VGaReSi8Sn16Ge8 (space group P-1, No. 2) | ML-r2SCAN | bulk modulus: 60 GPa
a-Fe71Cu10P19 (at.%) | ML-r2SCAN (remark: a learned potential made the glass; the modulus is about 15% above a fully relaxed glass's) | E-modulus: 140 GPa
non-crystalline Ga2O3–In2O3 (88 mol% Ga2O3, 12 mol% In2O3) | ML-r2SCAN+rVV10 (remark: a learned potential made the glass) | density: 5.48 g/cm3
palladium scandium silicide Pd4ScSi (space group P-42c, No. 112), (112) slab | ML-r2SCAN | WF: 4.47 eV
Ba0.5Sr0.5TiO3/BiSc0.25Lu0.75O3 heterojunction, pseudomorphic on BaSnO3(001) | an ML model of a dielectric-dependent hybrid + SOC (remark: this method failed a lab check) | barrier height for electrons going from Ba0.5Sr0.5TiO3 to BiSc0.25Lu0.75O3: 1.13 eV
non-crystalline (P2O5)0.351(SiO2)0.649 | ML-r2SCAN+rVV10 (remark: a learned potential made the glass) | density: 2.40 g/cm3
Zr2RhAl3 (space group R-3m), (02-21) surface | ML-r2SCAN | E_surf: 1.95 J m-2
NaCd2InS4 (space group Pmn21), neutral Cd vacancy, Cd-rich | ML-r2SCAN | defect formation enthalpy ΔHf: 4.20 eV